Estimates, from a fitted model

Ag$_{0.95}$Hg$_{0.05}$'s ML-estimated electrical resistivity is 3.5 μΩ-cm.
Zr$_6$Ga$_5$Sb shows an ML-estimated electrical resistivity of around 103 μΩ-cm.
- Sn$_3$Cu$_7$: ML-estimated electrical resistivity ~ 17 μΩ·cm
The ML-estimated electrical resistivity of Zr3Sb (room temperature) is 180 μΩ cm.
tetragonal Nd$_2$Bi [I4/mmm] possesses an ML-estimated volume resistivity of 129 μΩ cm.
The standard ML-estimated electrical resistivity of MoCuAsO is 240 μΩ cm.
CeInAg displays an ML-estimated electrical resistivity ρ of 23.1 μΩ cm.